ML estimates

SiCo2GeO6 [R3] by ML-r2SCANh -> estimated lowest direct bandgap 3.6 eV
La3FeN4 [C2/m] by ML-r2SCAN meta-GGA -> absorptive part of the interband relative permittivity at 1 eV 6